ML estimates for known or invented materials

formula, space group, functional, result
CoGeSi, F-43m, ML-r²SCAN, ħω_p 6.47 eV
CaZr2Sc, P4/mmm, ML-r²SCAN, ħω_p 2.95 eV
cubic perovskite ETO, -, ML-r²SCAN, ħω_p 1.12 eV
Ca2Ni3CuBi4, P-4m2, ML-r²SCAN, ħω_p 3.88 eV
Ca2Hf2Ti2InPb3, P-4m2, ML-r²SCAN, ħω_p 1.97 eV
Nb4B, Pmmm, ML-r²SCAN, ħω_p (r²SCAN) 4.43 eV
Li2B, P-3m1, ML-r²SCAN, ħω_p 5.44 eV
BaNiZrS3, Cmcm, ML-r²SCAN, ħω_p 0.55 eV
Ti4GeN2S, P-31m, ML-r²SCAN, ħω_p 3.76 eV
HfCrAs, Pnma, ML-r²SCAN, ħω_p 1.52 eV
Ba6Ge2ON, P-43m, ML-r2SCAN+rVV10, ħω_p 1.89 eV
Mo6GeB2, Immm, ML-r²SCAN, ħω_p 4.15 eV
Zn4Ni2Ag2Pd3, P4/mmm, ML-r²SCAN, ħω_p 5.61 eV
Fe2TaF6, Cmmm, ML-r2SCAN+rVV10, ħω_p 1.41 eV
Ti3Co3BeB2, P-62m, ML-r²SCAN, ħω_p 3.04 eV
Rh4Ir3, P-1, ML-r²SCAN, ħω_p 7.61 eV